compound & symmetry & method & reflectance (550 nm) [%] \\
\hline
Y2Cu3Ir2PdPt2 & Fdd2 & ML-DFT-r2SCAN & 57.9 \\